Calculated results with some random noise added

Within approximate r2SCAN, Sc on the Zn site paired with a Zn vacancy carrying total charge -1 in zinc-blende ZnS is found to have an energy barrier for diffusion (excluding formation) (in all three dimensions) of 1.3 eV.
A Sn atom occupying a Ga site beside Sn in place of one Ga atom in InGaZnO4 [P2/m] (an ordered alloy) was studied in approximate HSE06, where its binding energy (attraction positive) for Sn_Ga(+1) + Sn_Ga(+1) → Sn_Ga–Sn_Ga(+2) equals -0.69 eV.
Within approximate HSE06, Hf substituting for Si paired with a Si atom occupying a N site in β-Si3N4 is found to have a binding energy of the complex formed via Hf_Si(-1) + Si_N(-1) → Hf_Si–Si_N(-2) of -0.36 eV.
The Ge_Ga-Ti_Ga complex in β-Ga2O3 was studied in approximate HSE06, where its binding energy of the neutral pair equals -0.9 eV.
Ti in interstitial configuration in the +3 charge state in rutile SnO2 (unpaired electrons: 1) was studied in approximate r2SCAN (remark: At the lowest form or the saddle a carrier is only weakly bound, and spreads over much of the supercell), where its kinetic barrier to long-range diffusion (along [0 0 1]) equals 1.03 eV.
A vacancy on the Zn sublattice directly beside a vacant Zn site in wurtzite ZnO was studied in approximate HSE06 (remark: the host may rearrange around v_Zn–v_Zn(-1)), where its binding energy (positive if they attract) (v_Zn(-1) + v_Zn(0) → v_Zn–v_Zn(-1)) equals 1.44 eV.
C on the Ga sublattice as a nearest neighbour of the C-on-Ga substitution in wurtzite GaN [P63mc] was studied in approximate HSE06, where its stabilization energy of the pair in C_Ga(+1) + C_Ga(+1) → C_Ga–C_Ga(+2) equals 0.87 eV.
A nearest-neighbor pair of a Si atom occupying a Hf site and substitutional Sc on the Hf sublattice in monoclinic HfO2 was studied in approximate HSE06, where its Fermi-level-dependent binding energy at mid-gap equals 0.1 eV.
The first-neighbour pair formed by N at a site normally held by O and Zr at a site normally held by Al in sapphire (Al2O3) was studied in approximate HSE06, where its binding energy of the pair in charge state -2 equals -0.78 eV.
Within approximate HSE06, the nearest-neighbour configuration of Sn occupying one Si site and a single B atom replacing Si in α-quartz SiO2 [P3221] is found to have a binding energy associated with B_Si(-1) + Sn_Si(0) → B_Si–Sn_Si(-1) of 0.64 eV.
Within approximate HSE06, N on Se's site next to a vacancy of W in 2H-WSe2 [P63/mmc] is found to have a ε(-2/-3) above the valence band maximum of 0.97 eV.
Within approximate HSE06, the Be_B-Si_B complex in bulk hexagonal BN is found to have a E(+1/0) − E_VBM of -0.48 eV.